Machine-learning estimates, not calculations

formula & space group & system & functional & remark & result \\
\hline
c-In2O3 & - & nearest-neighbor pair of a Sn_In substitution and a Se_O substitution & ML-predicted HSE06 & shallow levels aren't counted & transition level above valence band (+3/+1) 0.89 eV \\
zincite (ZnO) & - & substitutional Br on the O site adjacent to one Cu atom in place of a host Zn atom & ML-HSE06 & shallow levels aren't counted & energy of the +1/0 transition above the valence band top 2.15 eV \\
hafnon, HfSiO4 & - & 1NN complex of La substituting for Hf with the Sc-on-Si substitution & ML-predicted HSE06 & shallow levels aren't counted & thermodynamic +2/+1 level above the valence band 0.04 eV \\
β-Ga2O3 & C2/m & substitutional titanium on the gallium sublattice paired with a hydrogen atom at an interstitial site & ML-HSE06 & shallow levels aren't counted & transition level for +2/+1 relative to the VBM 3.12 eV \\
HfZrO4 & Pc & Ga_Zr-Li_Zr complex, an ordered alloy & ML-HSE06 & shallow levels aren't counted & -2/-4 charge-state transition energy above the VBM 2 eV \\
bulk hexagonal BN & - & Hf_B-N_i pair & estimated HSE06 & shallow levels aren't counted & transition level above valence band (+1/0) 0.95 eV \\
sapphire (Al2O3) & - & C_i interstitial beside Re replacing an Al atom & ML-estimated HSE06 & shallow levels aren't counted & +6/+4 level, VBM-referenced 1.39 eV \\
cubic Y2O3 & - & complex of Ge in place of one Y atom and Li replacing an Y atom & ML-predicted HSE06 & shallow levels aren't counted & energy of the +1/0 transition above the valence band top 1.24 eV \\
rutile SnO2 & - & S_O-V_Sn complex & surrogate HSE06 & shallow levels aren't counted & +2/-1 level relative to the VBM 2.28 eV \\
bixbyite Sc2O3 & - & Ga on O's site next to Ta on Sc's site & ML-predicted HSE06 & shallow levels aren't counted & thermodynamic +1/0 level above the valence band 4.07 eV \\
MgO & Fm-3m & Cu substituting for Mg next to a Li atom occupying a Mg site & surrogate HSE06 & shallow levels aren't counted & ε(-1/-2) − E_V 4.14 eV \\
4H-silicon carbide & P63mc, No. 186 & complex of a silver-on-silicon substitution and a vanadium-on-silicon substitution & surrogate HSE06 & shallow levels aren't counted & (-/0) defect level above the top of the valence band 1.14 eV \\
monoclinic ZrO2 & P21/c & Ta on Zr's site next to interstitial N & estimated HSE06 & shallow levels aren't counted & transition level for +3/+2 relative to the VBM 1.8 eV \\
monoclinic HfO2 & P21/c & Al on Hf's site next to P on O's site & ML-predicted HSE06 & shallow levels aren't counted & transition level above valence band (+2/-2) 3.01 eV \\
anatase TiO2 & - & titanium vacancy beside a Sc_Ti substitution & surrogate HSE06 & shallow levels aren't counted & energy of the +1/0 transition above the valence band top 0.96 eV \\
hexagonal La2O3 & - & Y occupying one La site in the first coordination shell of C occupying one La site & ML-estimated HSE06 & shallow levels aren't counted & +2/+1 level, VBM-referenced 0.68 eV \\
Si2N2O & Cmc21 & O interstitial immediately neighbouring an interstitial F atom & ML-predicted HSE06 & shallow levels aren't counted & transition level above valence band (+1/0) 0.32 eV \\
beta-Si3N4 & - & nearest-neighbour pair of an interstitial H atom and the Cr_i defect & surrogate HSE06 & shallow levels aren't counted & transition level above valence band (+2/+1) 1.73 eV \\
alpha-Ge & - & Sn at a site normally held by Ge with La on the Ge sublattice as its nearest neighbour & surrogate HSE06 & shallow levels aren't counted & 0/-1 level relative to the VBM 0.36 eV \\
wurtzite BeO & - & 1NN complex of the Sc-on-Be substitution with In substituting for Be & surrogate HSE06 & shallow levels aren't counted & ε(0/-1) above the valence band maximum 8.06 eV \\
α-quartz SiO2 & - & Ge on Si's site next to interstitial Li & estimated HSE06 & shallow levels aren't counted & ε(+1/-1) referenced to the valence band edge 5.45 eV \\
rhombohedral LaAlO3 & R-3c & V_La defect directly beside the Al vacancy & estimated HSE06 & shallow levels aren't counted & 0/-1 charge-state transition energy above the VBM 0.68 eV \\
litharge-type SnO & - & Hf_Sn substitution next to a Mg atom occupying a Sn site & ML-predicted HSE06 & shallow levels aren't counted & position of the 0/-2 level above the VBM 0.47 eV \\
diamond cubic Si & - & complex of antimony at a silicon site and a Li_i interstitial & ML-HSE06 & shallow levels aren't counted & ε(+2/0) − E_V 0.99 eV \\
wurtzite GaN & - & Si substituting for Ga next to a Fe atom at an interstitial site & ML-predicted HSE06 & shallow levels aren't counted & thermodynamic charge transition level (+3/+2) from the valence band 0.35 eV \\
2H-MoS2 & P63/mmc & H interstitial beside Fe at a Mo site & ML-predicted HSE06 & shallow levels aren't counted & transition level above valence band (+1/0) 0.98 eV \\
wurtzite AlN & - & Y at an Al site paired with a C atom at an interstitial site & surrogate HSE06 & shallow levels aren't counted & thermodynamic -1/-2 level above the valence band 3.83 eV \\
diamond & - & first-neighbour pair formed by Al substituting for C and interstitial Cu & estimated HSE06 & shallow levels aren't counted & transition level above valence band (-1/-2) 5.09 eV \\
tetragonal SrTiO3 & - & Fe on Ti's site next to Hf on Sr's site & surrogate HSE06 & shallow levels aren't counted & location of ε(+1/0) above the valence band edge 2.98 eV \\
zircon-type ZrSiO4 & - & complex of gallium in place of one zirconium atom and a manganese interstitial & estimated HSE06 & shallow levels aren't counted & 0/-1 charge-state transition energy above the VBM 4.83 eV \\
zinc-blende SiGe & F-43m & As on Si's site next to interstitial vanadium (V, which isn't a vacancy), an ordered alloy & ML-predicted HSE06 & shallow levels aren't counted & donor level (+/0) above E$_v$ 0.83 eV \\
quartz-type GeO2 & - & Fe_Ge-N_O complex & surrogate HSE06 & shallow levels aren't counted & position of the +2/+1 level above the VBM 1.11 eV \\